Output of a DFT surrogate for known or invented materials

ML-r2SCAN+rVV10 predicts that BL HfTiS4 (remark: this method failed a lab check) has a work of separation of 0.291 J/m². ML-r2SCAN+rVV10 gives bilayer VTe2 (remark: this method failed a lab check) a work of separation of 0.361 J/m².